Surrogate-model predictions

## c-Si, interstitial Cu next to interstitial F
surrogate HSE06 results
binding energy (positive if they attract) (Cu_i(+1) + F_i(-1) → Cu_i–F_i(0)): 0.86 eV

## monoclinic HfO2, interstitial N atom with the Sn_Hf substitutional defect as its nearest neighbour
estimated HSE06 results
pair binding energy at total charge +2: 0.3 eV

## hafnon (HfSiO4), B_Hf-Ge_Si pair
estimated HSE06 results
binding energy (attraction positive) for B_Hf(-1) + Ge_Si(-2) → B_Hf–Ge_Si(-3): 0.62 eV

## zinc-blende AlAs, Ca on Al's site next to a vacancy of Al
ML-HSE06 results
remark: shallow levels aren't counted
CBM-referenced depth of ε(-2/-3): 0.65 eV

## wurtzite GaN, complex of a Si_Ga substitution and a Mn_i interstitial
ML-HSE06 results
binding energy when E_F lies at the valence band's top: -1.54 eV

## alpha-quartz SiO2 (P3221), Hf_Si substitution beside B substituting for Si
ML-predicted HSE06 results
binding energy (positive if they attract) (B_Si(0) + Hf_Si(0) → B_Si–Hf_Si(0)): 0.52 eV

## rutile TiO2, Fe_Ti substitutional defect paired with a vacancy left by a missing O atom at nearest-neighbour distance
ML-predicted HSE06 results
binding energy evaluated at mid-gap: 0.24 eV

## wurtzite ZnO (P63mc), nearest-neighbor pair of Nb on the Zn site and substitutional Na on the Zn sublattice
surrogate HSE06 results
fixed-charge binding energy (q = 0): 0.58 eV

## cuprite Cu2O, Hf on Cu's site next to Sn on Cu's site
ML-HSE06 results
defect-pair binding energy for Hf_Cu(+1) + Sn_Cu(+1) → Hf_Cu–Sn_Cu(+2): -0.3 eV

## zinc-blende GaAs (F-43m), In at a site normally held by Ga immediately neighbouring a single O interstitial
ML-HSE06 results
binding energy at E_F = the valence band's top: -0.05 eV

## In2O3 (Ia-3), W hopping via vacancies, bixbyite, on In's site, paired with a vacancy of In, charge -3
ML-estimated r2SCAN results
long-range migration barrier: 2.95 eV

## h-BN (P63/mmc), Mg substituting for B next to an extra, interstitial F atom
ML-predicted HSE06 results
binding energy with pair and constituents neutral: 2.95 eV

## monoclinic ZrO2, nearest-neighbour configuration of the Co interstitial and a single In atom replacing Zr
ML-HSE06 results
fixed-charge binding energy for In_Zr(-1) + Co_i(+2) → In_Zr–Co_i(+1): 0.73 eV

## 4H-SiC, C_Si-Te_C complex
ML-estimated HSE06 results
binding energy evaluated at the conduction band's bottom: 2.16 eV

## rutile SnO2 (P42/mnm), H atom at an interstitial site beside Na on the Sn site
surrogate HSE06 results
remark: shallow levels aren't counted
transition level above valence band (+2/+1): 0.07 eV

## alpha-Al2O3, first-neighbour pair formed by the Fe_i defect and Fe at a site normally held by Al
estimated HSE06 results
remark: shallow levels aren't counted
ε(+1/0) − E_V: 3.95 eV